Machine-learning estimates, not calculations

estimated r²SCAN+rVV10 predicts that body-centered tetragonal In(101) with an AuCu3-type TmIn3(111) overlayer has a work of separation of 1.4 J/m^2.
estimated r²SCAN+rVV10 predicts that hexagonal MoN(10-10) with a trigonal Sc2C(0001) overlayer has a work of separation of 3.84 J/m^2.
estimated r²SCAN+rVV10 predicts that Pb(111) on Al-ended AlB2(0001) (aluminium diboride structure) (remark: this method has passed no lab check, and failed one on pairs that react) has a work of separation of 1.03 J/m^2.
estimated r²SCAN+rVV10 predicts that orthorhombic Ag3Sn(100) with a L12 NbRh3(100) overlayer has a work of separation of 3.43 J/m^2.